Estimates for ideal, clean interfaces

We ran surrogate r2SCAN+rVV10 on cubic niobium nitride (100) deposited on tetragonal boron arsenate (100) (remark: this method failed a lab check: work of separation) and found that its interface separation energy is 1.1 J/m2.
When hexagonal thallium indium disulfide (10-12) deposited on cubic sodium sulfide (111) is calculated with surrogate r2SCAN+rVV10, the interface separation energy is 0.3 J/m2.
We ran surrogate r2SCAN+rVV10 on orthorhombic divanadium carbide (110) deposited on tetragonal hafnium germanate (001) (remark: this method failed a lab check: work of separation) and found that its interface separation energy is 2.9 J/m2.
We ran surrogate r2SCAN+rVV10 on orthorhombic nickel monoboride (010) deposited on cubic HoRh(100) and found that its interface separation energy is 3.8 J/m2.